Estimated by a model fitted to DFT

{"compound": "β-gallium sesquioxide", "system": "complex of a C interstitial and Si on the Ga site", "method": "ML-estimated HSE", "E_b (energy released on pairing) for neutral defects [eV]": 0.16}
{"compound": "m-hafnium(IV) oxide", "system": "complex of a F interstitial and La on the Hf site", "method": "estimated HSE", "E_b (energy released on pairing) for Fermi level at the host's own trapped hole's level [eV]": 1.34}
{"compound": "zircon-type hafnium(IV) silicate", "system": "complex of In on the Si site and In on the Hf site", "method": "ML-predicted HSE", "E_b (energy released on pairing) for neutral defects [eV]": 0.67}
{"compound": "Si2N2O", "space_group": "Cmc21", "system": "Fe on Si's site next to Ga on O's site", "method": "ML-HSE", "E_b (energy released on pairing) for neutral defects [eV]": 3.49}
{"compound": "2H-tungsten(IV) selenide", "system": "complex of an O interstitial and La on the W site", "method": "ML-predicted HSE", "E_b (energy released on pairing) for La_{W} (q = -2) + O_{i} (q = 0) ⇌ (La_{W}–O_{i}) (q = -2) [eV]": 0.48}
{"compound": "zincblende SiGe", "space_group": "No. 216", "system": "complex of a Co interstitial and Mg on the Si site, atomically ordered alloy", "method": "ML-predicted HSE", "E_b (energy released on pairing) for E_F at midgap [eV]": 0.96}
{"compound": "beta-Si3N4", "space_group": "P63/m", "system": "As on N's site next to B on Si's site", "method": "ML-predicted HSE", "E_b (energy released on pairing) for As_{N} (q = +2) + B_{Si} (q = 0) + h⁺ ⇌ (As_{N}–B_{Si}) (q = +3) [eV]": 2.89}
{"compound": "diamond-cubic Ge", "space_group": "Fd-3m", "system": "Cl on Ge's site next to Zn on Ge's site", "method": "ML-predicted HSE", "E_b (energy released on pairing) for Cl_{Ge} (q = +2) + Zn_{Ge} (q = -2) ⇌ (Cl_{Ge}–Zn_{Ge}) (q = 0) [eV]": 1.92}
{"compound": "zincblende indium monophosphide", "space_group": "No. 216", "system": "complex of a H interstitial and Y on the In site", "method": "ML-predicted HSE", "E_b (energy released on pairing) for E_F at midgap [eV]": 0.22}
{"compound": "zincblende cadmium(II) telluride", "system": "complex of Mo on the Cd site and In on the Cd site", "method": "ML-HSE", "E_b (energy released on pairing) for In_{Cd} (q = +1) + Mo_{Cd} (q = +1) ⇌ (In_{Cd}–Mo_{Cd}) (q = +2) [eV]": -0.19}
{"compound": "HfZrO4", "space_group": "Pc", "system": "As on Hf's site next to a vacancy of Hf, an ordered alloy", "method": "ML-estimated HSE", "E_b (energy released on pairing) for As_{Hf} (q = +1) + V_{Hf} (q = 0) ⇌ (As_{Hf}–V_{Hf}) (q = +1) [eV]": 0.66}
{"compound": "alpha-aluminum(III) oxide", "space_group": "No. 167", "system": "complex of a H interstitial and Sn on the Al site", "method": "estimated HSE", "E_b (energy released on pairing) for Sn_{Al} (q = +1) + H_{i} (q = +1) ⇌ (Sn_{Al}–H_{i}) (q = +2) [eV]": -0.33}
{"compound": "wurtzite GaN", "space_group": "P63mc", "system": "vacancy of N next to interstitial O", "method": "surrogate HSE", "E_b (energy released on pairing) for V_{N} (q = +2) + O_{i} (q = 0) ⇌ (V_{N}–O_{i}) (q = +2) [eV]": 1.69}
{"compound": "rutile tin(IV) oxide", "system": "complex of Si on the O site and Ca on the Sn site", "method": "surrogate HSE", "E_b (energy released on pairing) for Ca_{Sn} (q = -2) + Si_{O} (q = +4) ⇌ (Ca_{Sn}–Si_{O}) (q = +2) [eV]": 4.39}
{"compound": "diamond cubic elemental silicon", "system": "complex of a Li interstitial and substitutional Ag", "method": "estimated HSE", "E_b (energy released on pairing) for E_F at midgap [eV]": 0.63}
{"compound": "calcium difluoride", "space_group": "No. 225", "system": "complex of a Na interstitial and Be on the Ca site", "method": "ML-predicted HSE", "E_b (energy released on pairing) for Be_{Ca} (q = -1) + Na_{i} (q = +1) ⇌ (Be_{Ca}–Na_{i}) (q = 0) [eV]": 1.34}
{"compound": "4H-carborundum", "system": "complex of Mg on the Si site and B on the Si site", "method": "ML-predicted HSE", "E_b (energy released on pairing) for B_{Si} (q = -1) + Mg_{Si} (q = +1) ⇌ (B_{Si}–Mg_{Si}) (q = 0) [eV]": 0.87}
{"compound": "w-aluminium nitride", "system": "complex of a N self-interstitial and Fe on the Al site", "method": "ML-estimated HSE", "E_b (energy released on pairing) for Fe_{Al} (q = 0) + N_{i} (q = 0) ⇌ (Fe_{Al}–N_{i}) (q = 0) [eV]": 1.14}
{"compound": "ceria (ceric oxide)", "space_group": "No. 225", "system": "complex of Mg on the Ce site and Be on the Ce site", "method": "ML-predicted HSE", "E_b (energy released on pairing) for neutral defects [eV]": 1.24}
{"compound": "rhombohedral LaAlO3", "space_group": "R-3c", "system": "C on O's site next to In on La's site", "method": "ML-HSE", "E_b (energy released on pairing) for E_F at midgap [eV]": 0.98}
{"compound": "zircon (ZrSiO4)", "system": "complex of Ta on the Zr site and N on the O site", "method": "ML-estimated HSE", "E_b (energy released on pairing) for N_{O} (q = +4) + Ta_{Zr} (q = +1) ⇌ (N_{O}–Ta_{Zr}) (q = +5) [eV]": -1.33}
{"compound": "monoclinic zirconium(IV) oxide", "system": "complex of a Co interstitial and Hf on the Zr site", "method": "surrogate HSE", "E_b (energy released on pairing) for Hf_{Zr} (q = 0) + Co_{i} (q = 0) ⇌ (Hf_{Zr}–Co_{i}) (q = 0) [eV]": 0.04}
{"compound": "rutile germanium(IV) oxide", "system": "complex of Ba on the Ge site and B on the Ge site", "method": "estimated HSE", "E_b (energy released on pairing) for E_F at midgap [eV]": 0.74}
{"compound": "zinc-blende ZnS", "space_group": "F-43m", "system": "P on Zn's site next to Ti on Zn's site", "method": "surrogate HSE", "E_b (energy released on pairing) for E_F at midgap [eV]": -0.04}
{"compound": "zincblende gallium monoarsenide", "system": "complex of Si on the Ga site and C on the Ga site", "method": "ML-HSE", "E_b (energy released on pairing) for E_F at midgap [eV]": -0.2}
{"compound": "antiferrodistortive strontium titanium trioxide", "system": "complex of F on the O site and Be on the Ti site", "method": "ML-predicted HSE", "E_b (energy released on pairing) for neutral defects [eV]": 2.69}
{"compound": "zincblende gallium(III) antimonide", "space_group": "No. 216", "system": "complex of a Ni interstitial and a N interstitial", "method": "surrogate HSE", "E_b (energy released on pairing) for N_{i} (q = +1) + Ni_{i} (q = 0) ⇌ (N_{i}–Ni_{i}) (q = +1) [eV]": 0.33}
{"compound": "CuAu-I ordered InGaAs2", "system": "complex of Ge on the Ga site and F on the As site, atomically ordered alloy", "method": "ML-predicted HSE", "E_b (energy released on pairing) for F_{As} (q = 0) + Ge_{Ga} (q = +1) + 2 e⁻ ⇌ (F_{As}–Ge_{Ga}) (q = -1) [eV]": 0.61}
{"compound": "wurtzite zinc monoxide", "system": "complex of F on the O site and Ba on the Zn site", "method": "surrogate HSE", "E_b (energy released on pairing) for E_F at midgap [eV]": 0.37}
{"compound": "2H-WS2", "space_group": "P63/mmc", "system": "F on S's site next to N on S's site", "method": "ML-predicted HSE", "E_b (energy released on pairing) for F_{S} (q = +1) + N_{S} (q = -1) ⇌ (F_{S}–N_{S}) (q = 0) [eV]": 0.91}
{"compound": "bixbyite In2O3", "space_group": "Ia-3", "system": "Te on O's site next to a vacancy of In", "method": "ML-estimated HSE", "E_b (energy released on pairing) for Te_{O} (q = 0) + V_{In} (q = 0) ⇌ (Te_{O}–V_{In}) (q = 0) [eV]": 4.06}